Estimates from a network trained on simulations for known or invented materials (not calculations)

With ML-r2SCAN, we obtain for CsZn2 (P63/mmc) an absorptive part of the interband relative permittivity at 0.5 eV of 34.3.
Calculations on the neutral O vacancy in W2In4CON6 (P31) (O-rich) with ML-r2SCAN yield a net moment change of 0.00 μ_B.
With ML-r2SCAN, we obtain for Mn2ZrSi2 (I4/mmm) a Pugh's ductility index (B/G) of 1.67.
Calculations on P21/m ZrS3(001) on F-43m CdTe(100), fit 2 with ML-r²SCAN+rVV10 yield an interface dipole of -0.22 eV.
Calculations on MgAg2Br4 (Pmn21) with ML-r²SCAN+rVV10 yield a slope of Eg versus pressure of -4 meV/GPa.
Calculations on Zr4Sc3Si4 (Immm) with ML-r2SCAN yield a plasmonic FOM (−Re ε/Im ε) at 633 nm of 0.01.
With ML-r2SCAN, we obtain for BaSc4GeO9 (Amm2) (at 300 K) a phonon thermal conductivity for a grain size of 100 nm of 3.29 W m⁻¹ K⁻¹.
Calculations on Rb8Ru8O27 (P-4m2) with ML-r²SCAN+U yield a magnetization of 0.002 T.
With ML-r²SCAN+rVV10 shifted to the HSE06 gap, we obtain for TlNbSI3Br4 (P21) a static refractive index n(0) of 2.46.
Calculations on Ag3NiLa2Si4 (P-4m2) with ML-r2SCAN yield an absorptive part of the interband relative permittivity at 0.75 eV of 33.1.
With ML-r2SCAN, we obtain for BiBa2SbO6 (1 1 1) (Fm-3m) an ESS − EV (filled surface states) of 0.150 eV.
With ML-r²SCAN with spin–orbit coupling, we obtain for Ag2Se (P4/nmm) a spin-splitting coefficient α for conduction electrons of 0.0000 eV Å.